These calculated values have been blurred a little, so none is exact.

What does approximate r²SCAN+rVV10 give for the work of separation (WoS) of hexagonal Zr(10-11)/tetragonal NbP(101)? about 5.29 J m⁻².
For the (2+/1+) CTL above the VBM of the F-Sr pair (FO–SrHf) in HfO2 (No. 29) (remark: the host may rearrange around F_O–Sr_Hf(+2); the host may rearrange around F_O–Sr_Hf(+1)), approximate PBE0 yields about 1.0 eV.
Approximate r²SCAN with HSE06 band edges predicts the Schottky barrier height for holes for ZnO(0001) covered by MgY (remark: this method failed its lab check) to be about 2.7 eV.
For the Ga-Li pair (GaZn–LiZn) in ZnGaInO4 (No. 10, long-range-ordered alloy), we find the approximate PBE0 binding energy ((Ga_Zn-Li_Zn)⁰ from Ga_Zn¹⁺ + Li_Zn¹⁻, > 0 is attractive) to be 0.22 eV.
Note on the interface of β-Ga2O3 with β-(Al0.125Ga0.875)2O3 grown on β-Al1.5In0.5O3(−201): conduction-band edge of β-Al0.25Ga1.75O3 above that of β-Ga2O3 with approximate dielectric-dependent hybrid + SOC is 0.26 eV.
